Properties predicted by machine learning for known or invented materials:

[ML-r2SCAN] orthorhombic Zn2CdO3 (No. 71): electronic permittivity by r2SCAN = 5.33
[ML-r2SCAN] monoclinic CoCrB8 (100) (No. 10): work function = 5.18 eV
[ML-HSE06] Sc6AsPO6 (R3m): predicted band gap = 0.92 eV
[ML-r²SCAN+rVV10 with HSE06 band edges] SrMg (110)/indium sulfide (001) Schottky contact (remark: this method failed a lab check): electron barrier = -0.18 eV
[ML-r2SCAN] largely disordered MoW on amorphous ZrO2 (remark: a learned potential made the glass; this method failed a lab check): effective work function = 3.98 eV
[ML-r2SCAN] monoclinic BiTi3SbC2 (001) (No. 12): work function = 4.69 eV
[ML-r²SCAN+rVV10, quasi-harmonic to first order] tetragonal MnMgTe2 (No. 122): mean linear thermal expansion at 300 K by r2SCAN = 4.4 10⁻⁶/K
[ML-HSE06 with spin–orbit coupling] InGaAs (12.5% In)/InAlAs (43.75% In) heterojunction (substrate: Si0.125Ge0.875(001)) (remark: this method failed a lab check): hole barrier from the first layer into the second = 0.22 eV
[ML-r2SCAN] amorphous Ge38As28Te34 (remark: a learned potential made the glass): static dielectric constant = 24.7
[ML-PBEsol] monoclinic TaGdO4 (No. 15): electronic permittivity = 4.90
[ML-r²SCAN+U and HSE06] triclinic MnPrGeO5 (No. 2): static dielectric constant = 12.8
[ML-r2SCAN] a-Ti0.66Mg0.19Ge0.1Si0.05O1.81 (remark: a learned potential made the glass): static dielectric constant = 20.6